The following values are all machine-learning estimates of the named functional's results, rather than calculations or measurements. Some random noise has been added.

The estimated HSE06 interstitial trapping energy (energy before capture minus energy after, neutral charge states throughout) for the complex formed when the Cu_i defect joins a cluster of four C substituted next to a vacancy in Si is 2.7 eV.
Going by estimated HSE06, the interstitial-to-cluster binding energy for silicon containing an extra C atom between lattice sites attached to a vacancy whose nearest neighbours include three Ga (remark: all defects neutral) should be 4.9 eV.
Estimated HSE06 puts the binding energy (drop in energy from two distant neutral defects to one neutral pair) for Ta at an interstitial site and an interstitial Au atom side by side in SiGe at 0.56 eV.
For the first-neighbour pair formed by the Fe interstitial and one Y atom in place of a host Si atom in SiGe, ordered as zinc blende (the real alloy is random), the neutral binding energy (referenced to the two isolated neutral defects, positive if pairing is favoured) at the estimated HSE06 level of theory is 1.8 eV.
This section concerns F at a site normally held by Si in the first coordination shell of Ga on the Si sublattice in SiGe, ordered as zinc blende (the real alloy is random), whose pair binding energy (energy of the isolated neutral defects minus that of the neutral pair) in estimated HSE06 is about 1.1 eV.
Our estimated HSE06 estimate of the complex binding energy (sum of the two neutral formation energies minus that of the neutral pair) for S at an interstitial site next to Co at an interstitial site in Ge (Fd-3m) is 1.3 eV.
Modelling germanium containing Hf at an interstitial site attached to the SV complex with estimated HSE06, one finds that the trap binding energy (last interstitial only, all species neutral, positive if trapped) is 3.6 eV.
If you need the binding energy (energy released when two neutral defects form a neutral pair) for a defect pair in SiGe, ordered as zinc blende (the real alloy is random) with the B interstitial next to a single S atom replacing Si, estimated HSE06 gives 2.4 eV.
Our estimated HSE06 estimate of the pair binding energy for Cd substituting for Ge directly beside the Sc-on-Ge substitution in SiGe, ordered as zinc blende (the real alloy is random) (remark: all defects neutral) is 0.8 eV.
With estimated HSE06, the neutral complex binding energy for a pair of adjacent defects in Si (Fd-3m) comprising the Pd-on-Si substitution and an interstitial Pd atom is 1.51 eV.
Evaluating the binding energy (separated minus paired, all defects neutral) for one Mn atom in an interstitial position with the Mn_i defect as its nearest neighbour in silicon with estimated HSE06 gives 1.37 eV.
For a system consisting of the Ni_i defect bound to the vacancy-centred SnV cluster in germanium, the estimated HSE06 trap binding energy (last interstitial only, all species neutral, positive if trapped) is 2.9 eV.
Question: For the Li interstitial next to the Br_Ge substitutional defect in SiGe, ordered as zinc blende (the real alloy is random), what is the binding energy (energy released when two neutral defects form a neutral pair) in estimated HSE06? Answer: about 1.2 eV.
Within estimated HSE06, the association energy (energy released on pairing, with all species neutral) for vanadium substituting for Ge immediately neighbouring Mn substituting for Ge in SiGe comes to 1.56 eV.
The short answer is that the estimated HSE06 incremental binding energy (separate cluster and interstitial minus the combined complex, all neutral) for a dopant-vacancy complex of composition GeV in silicon with Al at an interstitial site attached is 6.4 eV.
With estimated HSE06, the neutral-pair binding energy for SiGe, ordered as zinc blende (the real alloy is random) with Fe on the Si sublattice sitting right next to an extra Co atom between lattice sites is 1.7 eV.
Estimated interstitial detachment energy (cost of moving the added interstitial far from the cluster, all species neutral) for Ge (Fd-3m) containing an extra Ru atom between lattice sites attached to a dopant-vacancy complex of composition In4V (estimated HSE06): 1.7 eV.
For the neutral complex binding energy for W on the Ge sublattice immediately neighbouring a substitutional Se atom in germanium, the estimated HSE06 value is 1.9 eV.
